Estimates for ideal, clean interfaces

Within ML-predicted r2SCAN+rVV10, P63/mcm Sc5Si3(0001) on R-3m SnSb2Te4(0001) (remark: this method failed a lab check: work of separation) is found to have a work of separation of 1.99 J/m².

Within ML-predicted r2SCAN+rVV10, I-42d CuInSe2(101) on I-42d CdGeAs2(101) is found to have a work of separation of 0.5 J/m².

the rhombohedral indium monoselenide (0001)/monoclinic lanthanum niobate (22-1) interface was studied in ML-predicted r2SCAN+rVV10, where its work of separation equals 0.41 J/m².

Pa-3 MgSe2(100) on F-43m InSb(100) was studied in ML-predicted r2SCAN+rVV10, where its work of separation equals 0.69 J/m².